Estimated by a model fitted to DFT

Crystal & Space group & System & Theory & Remark & Result \\
\hline
zircon-type ZrSiO$_{4}$ & - & complex of a potassium substitutional on zirconium and a barium substitutional on zirconium & surrogate HSE06 & shallow levels aren't counted & (3−/4−) charge transition level above the VBM 2.65 eV \\
quartz (SiO$_{2}$) & P3$_{2}$21 & complex of a strontium substitutional on silicon and an aluminum substitutional on silicon & ML-HSE06 & shallow levels aren't counted & (+/0) charge transition level above the VBM 1.3 eV \\
rutile SnO$_{2}$ & - & complex of a phosphorus substitutional on tin and a gallium substitutional on tin & ML-HSE06 & shallow levels aren't counted & (2+/+) charge transition level above the VBM 0.09 eV \\
cubic diamond (C) & - & complex of iron in an interstitial position and iron in an interstitial position & ML-HSE06 & shallow levels aren't counted & (2+/+) charge transition level above the VBM 2.3 eV \\
monoclinic HfO$_{2}$ & P2$_{1}$/c & complex of sodium in an interstitial position and a niobium substitutional on hafnium & surrogate HSE06 & shallow levels aren't counted & (+/0) charge transition level above the VBM 4.17 eV \\
baddeleyite (ZrO$_{2}$) & - & complex of chromium in an interstitial position and a vacancy on the zirconium sublattice & ML-estimated HSE06 & shallow levels aren't counted & (2+/+) charge transition level above the VBM 1.18 eV \\
4H-SiC & P6$_{3}$mc & complex of manganese in an interstitial position and a gallium substitutional on silicon & ML-HSE06 & shallow levels aren't counted & (2+/+) charge transition level above the VBM 0.47 eV \\
hexagonal La$_{2}$O$_{3}$ & P$\bar{3}$m1 & complex of a gallium substitutional on oxygen and an iron substitutional on lanthanum & ML-predicted HSE06 & shallow levels aren't counted & (0/−) charge transition level above the VBM 3.31 eV \\
c-Si & - & complex of vanadium in an interstitial position and chlorine in an interstitial position & ML-predicted HSE06 & shallow levels aren't counted & (2+/+) charge transition level above the VBM 0.43 eV \\
β-Ga$_{2}$O$_{3}$ & C2/m & complex of a tantalum substitutional on gallium and a carbon substitutional on gallium & ML-HSE06 & shallow levels aren't counted & (2+/+) charge transition level above the VBM 3.35 eV \\
zinc-blende GaAs & - & complex of nickel in an interstitial position and a magnesium substitutional on gallium & ML-predicted HSE06 & shallow levels aren't counted & (0/−) charge transition level above the VBM 0.55 eV \\
wurtzite AlN & P63mc & B on Al's site next to interstitial Cl & ML-predicted HSE06 & shallow levels aren't counted & (0/−) charge transition level above the VBM 3.57 eV \\
zinc-blende InP & - & complex of a vacancy on the phosphorus sublattice and a copper substitutional on indium & ML-HSE06 & shallow levels aren't counted & (+/−) charge transition level above the VBM 0.75 eV \\
B1 MgO & - & complex of a vacancy on the oxygen sublattice and a lutetium substitutional on magnesium & ML-HSE06 & shallow levels aren't counted & (2+/+) charge transition level above the VBM 3.15 eV \\
bixbyite In2O3 & Ia-3 & Mg on In's site next to S on O's site & ML-estimated HSE06 & shallow levels aren't counted & (+/−) charge transition level above the VBM 2.14 eV \\
HfZrO$_{4}$ & Pc & complex of a carbon substitutional on hafnium and an arsenic substitutional on hafnium, modeled as an ordered alloy & estimated HSE06 & shallow levels aren't counted & (5−/7−) charge transition level above the VBM 5.42 eV \\
zinc-blende SiGe & - & complex of a phosphorus substitutional on germanium and a nitrogen substitutional on germanium, modeled as an ordered alloy & ML-estimated HSE06 & shallow levels aren't counted & (2+/+) charge transition level above the VBM 0 eV \\
hexagonal GaN & - & complex of a niobium substitutional on gallium and a niobium substitutional on gallium & ML-HSE06 & shallow levels aren't counted & (3+/2+) charge transition level above the VBM 1.26 eV \\
cubic CaF$_{2}$ & - & complex of hydrogen in an interstitial position and an aluminum substitutional on calcium & surrogate HSE06 & shallow levels aren't counted & (2+/0) charge transition level above the VBM 5.17 eV \\
rutile (TiO$_{2}$) & - & complex of a gallium substitutional on titanium and an iron substitutional on titanium & ML-predicted HSE06 & shallow levels aren't counted & (0/−) charge transition level above the VBM 0.79 eV \\
α-BeO & - & complex of a gallium substitutional on oxygen and a fluorine substitutional on oxygen & ML-predicted HSE06 & shallow levels aren't counted & (+/0) charge transition level above the VBM 3.53 eV \\
diamond-cubic Ge & - & complex of nitrogen in an interstitial position and antimony at a substitutional site & ML-estimated HSE06 & shallow levels aren't counted & (+/0) charge transition level above the VBM 0.19 eV \\
cubic Y2O3 & Ia-3 & Ga on Y's site next to Si on Y's site & estimated HSE06 & shallow levels aren't counted & (−/2−) charge transition level above the VBM 5.1 eV \\
h-BN & - & complex of a lanthanum substitutional on boron and a boron-on-nitrogen antisite defect & estimated HSE06 & shallow levels aren't counted & (0/−) charge transition level above the VBM 3.88 eV \\
rutile GeO2 & P42/mnm & interstitial C next to interstitial Ni & ML-predicted HSE06 & shallow levels aren't counted & (3+/2+) charge transition level above the VBM 1.35 eV \\
rhombohedral LaAlO$_{3}$ & R$\bar{3}$c & complex of a zinc substitutional on aluminum and an iron substitutional on aluminum & estimated HSE06 & shallow levels aren't counted & (+/0) charge transition level above the VBM 0.73 eV \\
InGaZnO$_{4}$ & P2/m & complex of a tin substitutional on zinc and an aluminum substitutional on zinc, modeled as an ordered alloy & surrogate HSE06 & shallow levels aren't counted & (3+/2+) charge transition level above the VBM 2.73 eV \\
alpha-Al$_{2}$O$_{3}$ & R$\bar{3}$c & complex of copper in an interstitial position and a hafnium substitutional on aluminum & ML-predicted HSE06 & shallow levels aren't counted & (4+/3+) charge transition level above the VBM 0.37 eV \\
zinc-blende ZnSe & F$\bar{4}$3m & complex of a lanthanum substitutional on zinc and a chlorine substitutional on selenium & ML-estimated HSE06 & shallow levels aren't counted & (2+/0) charge transition level above the VBM 2.21 eV \\